Output of a DFT surrogate for real and hypothetical materials.

BaO3Si (P2_1/c, #14), (11-2) facet
functional: ML-r2SCAN+rVV10
surface energy per unit area: 0.87 J/m2

Li5Ni4FeTi2O12 (C2), (021) surface
functional: ML-DFT (r2SCAN)
surface energy per unit area: 1.10 J/m2

K2NpZr2S6 (C2/m), (31-2) surface
functional: ML-DFT (r2SCAN)
surface energy per unit area: 0.40 J/m2

S4Sc6Se3 (P6_3mc, #186), (11-20) facet
functional: ML-r2SCAN+rVV10
surface energy per unit area: 1.04 J/m2

BaIr4La8 (C2/m, #12), (112) facet
functional: ML-DFT (r2SCAN)
surface energy per unit area: 0.57 J/m2

GeO16P4Sn3 (P2_1, #4), (100) facet
functional: ML-DFT (r2SCAN)
surface energy per unit area: 0.43 J/m2

InPdZn (Cmcm, #63), (110) facet
functional: ML-DFT (r2SCAN)
surface energy per unit area: 0.99 J/m2

IrRh4Sc5 (P4/mmm, #123), (112) facet
functional: ML-DFT (r2SCAN)
surface energy per unit area: 1.93 J/m2

Ga2In3O9Y (R-3, #148), (01-12) facet
functional: ML-DFT (r2SCAN)
surface energy per unit area: 1.16 J/m2

Mg3N3W (Cmcm, #63), (001) facet
functional: ML-DFT (r2SCAN)
surface energy per unit area: 1.06 J/m2

CaRhY2 (Pnma, #62), (011) facet
functional: ML-DFT (r2SCAN)
surface energy per unit area: 0.85 J/m2

Ag2Ba5O14TeV2 (R-3m, #166), (11-20) facet
functional: ML-DFT (r2SCAN)
surface energy per unit area: 0.62 J/m2

Mg12Cd4Te15Se (R3m), (11-23) surface
functional: ML-DFT (r2SCAN)
surface energy per unit area: 0.47 J/m2

InSSc2 (R-3m, #166), (0001) facet
functional: ML-r2SCAN+rVV10
surface energy per unit area: 1.47 J/m2

FrNa2Se4Ta (I-42m, #121), (310) facet
functional: ML-r2SCAN+rVV10
surface energy per unit area: 0.32 J/m2

clinopyroxene Ge2InNaO6, (100) facet
functional: ML-DFT (r2SCAN)
surface energy per unit area: 1.02 J/m2